Machine-learning estimates, not calculations

Calculations on Pm-3m Sc3InN(100) on P-3m1 ZrSe2(0001) with ML-predicted r2SCAN+rVV10 (remark: this method failed a lab check: work of separation) yield a work of separation of 1.49 J/m².
With ML-predicted r2SCAN+rVV10, we obtain for Zr(0001) bonded to scheelite-type PbWO₄(001) (remark: this method failed a lab check: a work of adhesion's change between two substrates) a work of separation of 2.49 J/m².
Calculations on R3̄m Bi₂Te₂Se(0001) with a P6₃/mmc Ti₂AlC(0001) overlayer with ML-predicted r2SCAN+rVV10 (remark: this method failed a lab check: work of separation) yield a work of separation of 2.4 J/m².
Calculations on R3̄m Y₂C(101̄4) with an I4/mcm Ta₂Si(112) overlayer with ML-predicted r2SCAN+rVV10 yield a work of separation of 2.55 J/m².
With ML-predicted r2SCAN+rVV10, we obtain for P6₃/mmc Zr₂N₂S(0001) with a P3̄m1 TiSe₂(0001) overlayer (remark: this method failed a lab check: work of separation) a work of separation of 0.72 J/m².
Calculations on Fm3̄m CaSe(100) with a P6₃/mmc Lu(0001) overlayer with ML-predicted r2SCAN+rVV10 (remark: this method failed a lab check: work of separation) yield a work of separation of 1.08 J/m².
With ML-predicted r2SCAN+rVV10, we obtain for Pm3̄m Cu₃Au(110) with a P6₃/mmc Ti₂GaN(0001) overlayer a work of separation of 4.07 J/m².
With ML-predicted r2SCAN+rVV10, we obtain for R3̄m Y₂C(0001) with a P4₂/mnm IrO₂(110) overlayer a work of separation of 5.33 J/m².